Rough figures, taken from calculations and perturbed at random.

Evaluating the impurity transfer energy from bulk In0.5Ga0.5P to bulk In0.5Al0.5P for In0.5Al0.5P on (001) In0.5Ga0.5P with Sb substitution for P at the interface (1.55×10¹⁴/cm²) with approximate r²SCAN gives about 0.2 eV.
For a Σ27(115) grain boundary in Co with O in hole 1, the approximate r²SCAN (Ansatz, mesh ang: 45) segregation energy per defect is about -1.12 eV.
Question: For F in an interfacial interstitial site of the Ge-on-Si(111) heterostructure (1.95×10¹⁴/cm²) (remark: another sort of site lies lower), what is the interfacial segregation energy (Si bulk reference) in approximate r²SCAN? Answer: 0.0 eV.
Our approximate HSE06 estimate of the binding energy Eb (energy released on pairing) for neutral pair from neutral constituents for the Nb-P pair (Nb_Mo–P_S) in 2H-moly disulfide is 0.17 eV.
Next is H migration by the interstitial mechanism in ZrSiO4 (I41/amd, zircon-type, charge -1), where approximate r²SCAN puts the 3D migration barrier at 0.79 eV.
